Sc₅Sn₃/AlN(0001) stack
functional: ML-r²SCAN with HSE06 band edges
remark: this method failed a lab check
barrier height ΦBn: 2.29 eV

MoNi₄/diamond(100) stack
functional: ML-r²SCAN with HSE06 band edges
remark: this method failed a lab check
barrier height ΦBn: 4.38 eV

Er₅Si₃/InGaAs₂(001) stack
functional: ML-r²SCAN with HSE06 band edges
remark: this method failed a lab check; 4f levels left out
barrier height ΦBn: -0.30 eV

W₂B/BAs(001) stack
functional: ML-r²SCAN with HSE06 band edges
remark: this method failed a lab check
barrier height ΦBn: 1.22 eV

Ni₃B/AlSb(001) stack
functional: ML-r²SCAN with HSE06 band edges
remark: this method failed a lab check
barrier height ΦBn: 0.99 eV

ScB₂/Si(100) stack, with Se segregation
functional: ML-r²SCAN with HSE06 band edges
remark: this method failed a lab check
barrier height ΦBn: 0.30 eV

ZrGe/β-Ga₂O₃(100) stack
functional: ML-r²SCAN with HSE06 band edges
remark: this method failed a lab check
barrier height ΦBn: 0.16 eV

Hf₂Pd/ZnO(000-1) stack
functional: ML-r²SCAN with HSE06 band edges
remark: this method failed a lab check
barrier height ΦBn: -0.11 eV

ZrOs on ZnS(001)
functional: ML-r²SCAN with HSE06 band edges
remark: this method failed a lab check
barrier height ΦBn: 0.88 eV

ScIr/H-terminated diamond(111) stack
functional: ML-r²SCAN with HSE06 band edges
remark: this method failed a lab check
barrier height ΦBn: 4.38 eV

Ca₅Au₂/BP(110) stack
functional: ML-r²SCAN with HSE06 band edges
remark: this method failed a lab check
barrier height ΦBn: 1.28 eV

Nb₃Pt/diamond(111) stack
functional: ML-r²SCAN with HSE06 band edges
remark: this method failed a lab check
barrier height ΦBn: 3.94 eV

ScAu/Ge(100) stack
functional: ML-r²SCAN with HSE06 band edges
remark: this method failed a lab check
barrier height ΦBn: 0.25 eV

LaZn5 on SiGe(001)
functional: ML-r²SCAN with HSE06 band edges
remark: this method failed a lab check
barrier height ΦBn: 0.45 eV

MoNi₃/Si(110) stack, with O segregation
functional: ML-r²SCAN with HSE06 band edges
remark: this method failed a lab check
barrier height ΦBn: 0.56 eV

Ti4P3 on ZnSe(110)
functional: ML-r²SCAN with HSE06 band edges
remark: this method failed a lab check
barrier height ΦBn: 0.73 eV

WRh3 on β-Ga2O3(001)
functional: ML-r²SCAN with HSE06 band edges
remark: this method failed a lab check
barrier height ΦBn: 0.91 eV

PtIn₂/Si(110) stack, with W segregation
functional: ML-r²SCAN with HSE06 band edges
remark: this method failed a lab check
barrier height ΦBn: 0.64 eV

Pt₃In/ZnO(10-10) stack
functional: ML-r²SCAN with HSE06 band edges
remark: this method failed a lab check
barrier height ΦBn: 0.25 eV

TiC/Si(110) stack, with Pd segregation
functional: ML-r²SCAN with HSE06 band edges
remark: this method failed a lab check
barrier height ΦBn: 0.53 eV

Ga on c-BN(001)
functional: ML-r²SCAN with HSE06 band edges
remark: this method failed a lab check
barrier height ΦBn: 3.12 eV

NbS/3C-SiC(100) stack
functional: ML-r²SCAN with HSE06 band edges
remark: this method failed a lab check
barrier height ΦBn: 0.10 eV

Nb₃Sn/GaN(0001) stack
functional: ML-r²SCAN with HSE06 band edges
remark: this method failed a lab check
barrier height ΦBn: 0.68 eV

TaSi₂/Ge(110) stack
functional: ML-r²SCAN with HSE06 band edges
remark: this method failed a lab check
barrier height ΦBn: 0.54 eV